Surrogate-model predictions

{"compound": "hexagonal Ti(0001) covered by cubic V3Ge(100)", "method": "surrogate r2SCAN+rVV10", "ideal work of separation [J m⁻²]": 4.4}
{"compound": "cubic AlP(100) covered by orthorhombic IrGe(001)", "method": "surrogate r2SCAN+rVV10", "remark": "this method failed a lab check: work of separation", "ideal work of separation [J m⁻²]": 2.3}
{"compound": "tetragonal Ta2B(211) covered by hexagonal Pt2Ge(10-10)", "method": "surrogate r2SCAN+rVV10", "ideal work of separation [J m⁻²]": 4.5}
{"compound": "MoSi2-type TaNi2(001) covered by orthorhombic NbB(111)", "method": "surrogate r2SCAN+rVV10", "ideal work of separation [J m⁻²]": 4.8}